Q: What does ML-r2SCAN+U and HSE06 give for BaCdCO3P2 in #11?
A: The static relative permittivity is 9.7.